{"formula": "kesterite-type Cu2ZnGeTe4(001) on cubic CaSe(100)", "xc": "ML-r²SCAN+rVV10", "remark": "this method failed a lab check", "work of separation [J/m²]": 0.63}
{"formula": "Ir(111)–Sn-terminated SrSnO3(010) (orthorhombic perovskite type) interface", "xc": "ML-r²SCAN+rVV10", "remark": "this method failed a lab check", "work of separation [J/m²]": 2.06}
{"formula": "O5 Sr2 Te1", "sg": "P31c, #159", "xc": "ML-r²SCANh", "predicted band gap [eV]": 3.82}
{"formula": "TiBeGa2 intermetallic", "sg": "P4/mmm, #123", "case": "(100) face", "xc": "ML-r²SCAN", "surface energy [J/m²]": 1.66}
{"formula": "lanthanum palladium indium antimonide (La2PdIn4Sb3)", "sg": "P-4m2, #115", "xc": "ML-r²SCAN", "shear modulus [GPa]": 13.1}
{"formula": "In0.3125Ga0.6875As/ZnS0.25Te0.75 on Ge(110)", "xc": "ML-HSE06 + SOC", "remark": "this method failed a lab check", "hole barrier from the first layer into the second [eV]": 0.15}
{"formula": "Mg8Pt4B", "sg": "Fd-3m", "xc": "ML-r²SCAN", "bulk modulus [GPa]": 91}
{"formula": "rhombohedral RbLuS2(0001) on a monoclinic GeS2(001) substrate", "xc": "ML-r²SCAN+rVV10 with HSE06 band edges", "valence offset (film less substrate) [eV]": 2.72}
{"formula": "amorphous Ge9Sb29Se62", "xc": "ML-r²SCAN+rVV10", "remark": "a learned potential made the glass", "formation energy [eV/atom]": -0.19}
{"formula": "amorphous Si90Zr10 oxynitride with 17% N", "xc": "ML-r²SCAN+rVV10", "remark": "a learned potential made the glass", "Young's modulus [GPa]": 92}
{"formula": "H1 I6 K2 Rb3 Zn1", "sg": "P-1, #2", "xc": "ML-r²SCAN+rVV10, without spin-orbit coupling, averaged at 300 K, over all directions", "mean hole mass [mₑ]": 6.8}
{"formula": "Fm-3m ThGe(100) on P-421m AgYTe2(101)", "xc": "ML-r²SCAN+rVV10 with HSE06 band edges", "remark": "this method failed a lab check", "electron barrier [eV]": 0.57}
{"formula": "platinum lanthanum silicide (Pt2LaSi2)", "sg": "I4/mmm, #139", "xc": "ML-r²SCAN", "predicted band gap [eV]": 0.00}
{"formula": "Y3U2Ru4", "sg": "P-31m", "case": "(2-1-11) surface", "xc": "ML-r²SCAN+rVV10", "surface energy [J/m²]": 1.52}
{"formula": "Ir", "sg": "Fm-3m, #225", "case": "isolated Y solute atom", "xc": "ML-r²SCAN", "heat of solution from its element [eV]": -0.72}
{"formula": "Rh", "sg": "Fm-3m", "case": "dilute Pt solute", "xc": "ML-r²SCAN", "heat of solution from its element [eV]": -0.08}
{"formula": "calcium telluride (Ca4Te3)", "sg": "P2/m, #10", "xc": "ML-r²SCAN+rVV10", "predicted band gap [eV]": 0.00}
{"formula": "W(110)–Ga2O3(010) (β-gallia structure) interface", "xc": "ML-r²SCAN+rVV10", "remark": "this method failed a lab check", "work of separation [J/m²]": 3.05}
{"formula": "β-(AlxGa1−x)2O3 (x = 0.75)–β-Al2O3 heterointerface on β-Al1.5In0.25Ga0.25O3(010)", "xc": "an ML model of a dielectric-dependent hybrid + SOC", "remark": "this method failed a lab check", "electron barrier from the first layer into the second [eV]": 0.59}
{"formula": "fcc Cu(100) on a trigonal SiO2(10-10) substrate", "xc": "ML-r²SCAN+rVV10 with HSE06 band edges", "remark": "this method failed a lab check", "electron barrier [eV]": 3.86}
{"formula": "face-centered cubic Al(111) on a tetragonal InGaSb2(001) [zincblende (100)] substrate", "xc": "ML-r²SCAN+rVV10 with HSE06 band edges", "remark": "this method failed a lab check", "electron barrier [eV]": 0.16}
{"formula": "Gd3Ni8Al intermetallic", "sg": "P63/mmc, #194", "xc": "ML-r²SCAN", "predicted band gap [eV]": 0.00}
{"formula": "LaOTeS2", "sg": "P4/nmm", "case": "(101) surface", "xc": "ML-r²SCAN+U", "work function [eV]": 4.70}
{"formula": "Ba1 Cu1 O6 Se2", "sg": "C2/c, #15", "xc": "ML-r²SCAN", "remark": "without LO-TO splitting", "highest zone-center phonon [cm⁻¹]": 851}
{"formula": "Ba4HfSi2Ag4Te2Se10", "sg": "P-1", "xc": "ML-r²SCAN+rVV10", "electron effective mass [electron masses]": 0.91}
{"formula": "MgS1−xTex (x = 0.6875)–AlxGa1−xSb (x = 0.125) heterointerface on Al0.5625Ga0.4375Sb(001)", "xc": "ML-HSE06 + SOC", "remark": "this method failed a lab check", "electron barrier from the first layer into the second [eV]": -0.51}
{"formula": "K2CaCeSe4", "sg": "P2/m", "case": "(10-2) surface", "xc": "ML-r²SCAN+rVV10", "surface energy [J/m²]": 0.47}
{"formula": "amorphous In71Mg29 oxide", "xc": "ML-r²SCAN+rVV10", "remark": "a learned potential made the glass", "density [g/cm³]": 6.05}
{"formula": "calcium thorium selenide (Ca2ThSe4)", "sg": "Pbam, #55", "case": "(010) face", "xc": "ML-r²SCAN", "ionization energy [eV]": 5.34}
{"formula": "Al2 Cr1 O7 Sb1", "sg": "Imma, #74", "xc": "ML-r²SCAN+U", "predicted band gap [eV]": 2.63}
{"formula": "As2 Ca3 Ga2 S2", "sg": "P63/mmc, #194", "case": "(0001) face", "xc": "ML-r²SCAN+rVV10", "ionization energy [eV]": 4.79}
{"formula": "LaAlxSc1−xO3 (x = 0.5)–NaTaO3 heterointerface on Y0.5Bi0.5Sc0.5Lu0.5O3(001)", "xc": "an ML model of a dielectric-dependent hybrid + SOC", "remark": "this method failed a lab check", "hole barrier from the first layer into the second [eV]": -0.01}